Q: What does ML-r²SCAN and PBEsol+U give for hexagonal B₆O₃N₄ in P-62m, no. 189?
A: The electronic permittivity is 3.19.

Task: estimate the ML-r²SCANh result for CaGeSiO5 in C2/c.
Answer: electronic permittivity 3.17

Q: What does ML-DFT (r2SCAN) give for rhombohedral LuCuCdSe₃ in R3m, no. 160?
A: The electronic permittivity by r2SCAN is 7.67.

Task: estimate the ML-hybrid DFT (HSE06) result for monoclinic Rb₃CaIn₂H₈F₃ in Cc, no. 9.
Answer: electronic permittivity 2.83

Q: What does ML-hybrid DFT (HSE06) give for Ba3CaSn2 in Ibam?
A: The electronic permittivity is 13.3.

Q: What does ML-hybrid DFT (HSE06) give for monoclinic Na₂ZnPH in P2₁/m, no. 11?
A: The electronic permittivity is 5.60.

Task: estimate the ML-DFT (r2SCAN) result for monoclinic RbSm₄HSO₁₀ in P2₁/m, no. 11.
Answer: electronic permittivity by r2SCAN 3.41

Task: estimate the ML-r²SCAN+U result for triclinic Sr₂InNbO₆ in P-1, no. 2.
Answer: electronic permittivity 4.28

Task: estimate the ML-r²SCAN and HSE06 result for double perovskite Sr₂InOsO₆.
Answer: electronic permittivity 4.63

Task: estimate the ML-r²SCAN and r²SCAN+rVV10 result for K2TiTeSe2 in Cmcm.
Answer: electronic permittivity 6.12

Q: What does ML-DFT (r2SCAN) give for triclinic Ba₂La₃Ti₃O₁₂F in P-1, no. 2?
A: The electronic permittivity is 4.72.

Q: What does ML-DFT (r2SCAN) give for RuSnS in Pbca?
A: The electronic permittivity by r2SCAN is 21.8.

Q: What does ML-hybrid DFT (HSE06) give for trigonal ordered Rb₀.₅K₀.₅Se₀.₅S₀.₅ in P3m1, no. 156?
A: The electronic permittivity is 3.13.

Q: What does ML-hybrid DFT (HSE06) give for MgAl4As4Se in P-3c1?
A: The electronic permittivity is 7.83.

Task: estimate the ML-hybrid DFT (HSE06) result for rhombohedral Cs₄NiPdSbP₃ in R3, no. 146.
Answer: electronic permittivity 7.02

Q: What does ML-hybrid DFT (HSE06) give for triclinic Na₆CuGd₄O₁₀ in P-1, no. 2?
A: The electronic permittivity is 3.39.